Surrogate-model predictions

the cubic C(111)/α-Mg3Sb2(0001) interface was studied in surrogate r2SCAN+rVV10, where its ideal work of separation equals 2.43 J/m².